monoclinic Ba2ScUS6 (P21/c, no. 14), absolute temperature 300 K by ML-r²SCAN+rVV10 -> isotopically pure lattice thermal conductivity 1.7 W/(m K)
BaSr2Sn3O9 (P21/c), temperature: 300 by ML-r2SCAN meta-GGA -> κL (avg., isotopically pure, 300 K, r2SCAN-BTE) 2.8 W/(m K)
rhombohedral Pr4Si3S12 (R3c, no. 161), absolute temperature 300 K by ML-r2SCAN meta-GGA -> isotopically pure lattice thermal conductivity 0.6 W/(m K)
monoclinic InTi2O5 (C2/c, no. 15), absolute temperature 300 K by ML-r²SCAN+U -> isotopically pure lattice thermal conductivity 4 W/(m K)
rhombohedral CoGa3O6 (R-3, no. 148), temperature: 300 by ML-r2SCAN meta-GGA -> κL (avg., isotopically pure, 300 K, r2SCAN-BTE) 16 W/(m K)
Y3RuO6 (R-3), at 300 K by ML-r2SCAN meta-GGA -> isotopically pure lattice thermal conductivity 8 W/(m K)
monoclinic BeGaSiP3 (Cc, no. 9) by ML-r2SCAN meta-GGA -> κL (avg., isotopically pure, 300 K, r2SCAN-BTE) 51 W/(m K)
Ba3B2S6 (C2/c), at 300 K by ML-r2SCAN meta-GGA -> isotopically pure lattice thermal conductivity 1.4 W/(m K)
monoclinic K5TaO5 (C2/c, no. 15), absolute temperature 300 K by ML-r2SCAN meta-GGA -> isotopically pure lattice thermal conductivity 1.2 W/(m K)
rhombohedral cerium formate (Ce(HCO2)3) (R-3m, no. 166), absolute temperature 300 K by ML-r²SCAN+U -> isotopically pure lattice thermal conductivity 2.1 W/(m K)
tetragonal Ba2CuO2Br2 (I4/mmm, no. 139), absolute temperature 300 K by ML-r²SCAN+rVV10 -> isotopically pure lattice thermal conductivity 3 W/(m K)
cubic KZnInTe3 (P-43m, no. 215), temperature: 300 by ML-r2SCAN meta-GGA -> κL (avg., isotopically pure, 300 K, r2SCAN-BTE) 0.9 W/(m K)
MgV3O8 (P-1), at 300 K by ML-r2SCAN meta-GGA -> isotopically pure lattice thermal conductivity 5 W/(m K)
monoclinic In3GaSb4 (Cm, no. 8), absolute temperature 300 K by ML-r²SCAN+rVV10 -> isotopically pure lattice thermal conductivity 10 W/(m K)
orthorhombic La3AlO6 (Cmc21, no. 36) by ML-r2SCAN meta-GGA -> κL (avg., isotopically pure, 300 K, r2SCAN-BTE) 3.1 W/(m K)
monoclinic C14H19BO4 (P21, no. 4) by ML-r²SCAN+rVV10 -> κL (avg., isotopically pure, 300 K, r2SCAN-BTE) 1.3 W/(m K)